Estimates, from a fitted model

Table. ML-estimated formation energy [eV/at.].
Ba₆As₂₃ | -0.62
Ag₃SbS₂ | -0.16
Pt₂MnCd | -0.48
LaTb₆H₃O₁₂ | -3.30
Li₅Ge₄ | -0.29
Nd₃B₂Br₃O₆ | -3.08
Cd₃Fe₆Ga₂O₁₅ | -1.72
K₁₂Na₃Hg₃SbP₆ | -0.49
Nb₆O₁₁ | -2.73
K₂Er₂WF₁₄ | -3.49
Sr₄HfN₄ | -1.13
CuIn₃ | -0.03
zirconium tetrabromide | -1.58
Hg6Hf5O16 | -2.31
CrAsS4 (I41/amd) | -0.42
GdZn₃ | -0.37
platinum(II) bromide | -0.32
TlSbI₄ | -0.42
Cr₂MnAl | -0.20
orthorhombic O₄SiTb₂Te (Pbcm) | -3.20
HoAs2 | -1.05
TiGa | -0.48
Mo₂SnH₄Se₁₀ | -0.27
NdAgF₄ | -3.25
ytterbium(II) fluoride | -4.04
orthorhombic rubidium tribromide (Pnma) | -1.08
GdGa₀.₁Te₀.₉ | -1.56
PdBr₄ | -0.26
CaBr2O4 | -0.98
Ni₃Ru | 0.05
Na3B2H9 | -0.32
strontium hexafluorotitanate | -3.83